Formula; Symmetry; System; Theory; Remark; Result
3C-elemental silver; -; isolated Al impurity; ML-DFT (r2SCAN); -; heat of solution with respect to the pure elemental solute -0.16 eV
Ba₄Tl₈SiSb₃; P3̄m1, no. 164; -; ML-r²SCAN+rVV10; -; predicted band-gap energy 0.00 eV
Li4PdCrO6; C2; (10-1) surface; ML-r²SCAN+rVV10; -; valence band maximum below the vacuum level 5.28 eV
K₂Ba₃F₈; P4₁, no. 76; -; ML-r²SCAN+rVV10; -; G 16.9 GPa
ErLa₂Zn; P4/mmm, no. 123; -; ML-DFT (r2SCAN); -; ΔHf -0.14 eV atom⁻¹
MgGa₄O₇; P6₃/m, no. 176; pair of Mg_Ga and Ga_Mg antisite defects, charge: 0; ML-DFT (r2SCAN); -; site-exchange energy for two neighboring atoms 0.86 eV
CaRh₃; Pm3̄m, no. 221; pair of Ca_Rh and Rh_Ca antisite defects, charge: 0; ML-DFT (r2SCAN); -; site-exchange energy for two neighboring atoms 1.77 eV
YbNi₂Ge₂; I4/mmm, no. 139; neutral germanium vacancy (V_{Ge}), Ge-rich; ML-DFT (r2SCAN); -; E_form 2.38 eV
Ni2TiO4; P4/nbm; -; ML-r²SCAN+rVV10, averaged at 300 K; -; ⟨mh*⟩ 2.02 mₑ
GaAs/AlGaAs (Al fraction 0.1875) heterojunction (substrate: Si₀.₂₅Ge₀.₇₅(001)); -; -; ML-HSE06 + SOC; this method failed a lab check; ΔEc (second layer relative to the first layer) 0.12 eV
Li4Hg2Te3Se; C2/m; -; ML-r²SCAN+rVV10; -; bulk modulus K 28.1 GPa
Ba₃Ag₃Pd; C2/m, no. 12; -; ML-DFT (r2SCAN); -; room-temperature resistivity 47 μΩ cm
NaCaAlH₆; R3, no. 146; -; ML-hybrid DFT (HSE06); -; predicted band-gap energy 4.07 eV
CdCr2Te4; Fd-3m; Te on Cd's site; ML-r²SCAN with HSE06 band edges; further charges may be stable; trap level Et − Ev (0/+1) 0.23 eV
graţianite (Bi₂MnS₄); -; at 300 K; ML-r²SCAN+rVV10; -; kL (no isotope scattering) 1.45 W/(m K)
Na₂Pt₃HfTe₆; R3, no. 146; -; ML-r²SCAN+rVV10; -; me* 0.52 mₑ